Estimated by a model fitted to DFT

According to ML-HSE06, the Mn-Zr pair (Mn_i–Zr_Ga) in GaN (gallium nitride) has a binding energy (isolated defects minus complex) for (Zr_Ga–Mn_i)⁴⁺ from Zr_Ga⁺ + Mn_i³⁺ of -1.38 eV.
According to ML-estimated HSE06, the Sn-C pair (Sn_Zr–C_Zr) in m-ZrO2 has a binding energy (isolated defects minus complex) for neutral pair from neutral constituents of 0.45 eV.
At the ML-predicted HSE06 level, the K-Fe pair (K_i–Fe_Sc) in bixbyite Sc2O3 shows a binding energy (isolated defects minus complex) for neutral pair from neutral constituents of 3.06 eV.
At the ML-HSE06 level, the vacancy-B pair (V_O–B_Ti) in rutile (TiO2) shows a binding energy (isolated defects minus complex) for neutral pair from neutral constituents of 3.04 eV.